Within ML-r²SCAN + spin-orbit coupling, P7H4Te3 (space group C2/c) is found to have a conduction spin splitting coefficient α of 0.0000 eV Å. orthorhombic Zr3Pd4Sn4 (space group Immm, No. 71) was studied in ML-r2SCAN, where its lowest plasmon equals 14.6 eV.